Predictions of a model fitted to DFT (not calculations).

formula, space group, system, functional, remark, result
melt-quenched amorphous 75TiO2–13.8Bi2O3–7.5Ga2O3–3.8La2O3 (mol%), -, -, ML-r²SCAN+rVV10, a learned potential made the glass, mass density 5.56 g/cm^3
monoclinic Co3Fe11Mn2Sc6, P2_1/m, (20-1) face, ML-r2SCAN, -, workfunction 3.41 eV
melt-quenched amorphous 59.1SiO2–37.3BaO–3.6B2O3 (mol%), -, -, ML-r²SCAN+rVV10, a learned potential made the glass, mass density 3.73 g/cm^3
orthorhombic Ag3Ga6LaNi2, P222_1, -, ML-r2SCAN, -, ħω_p 3.92 eV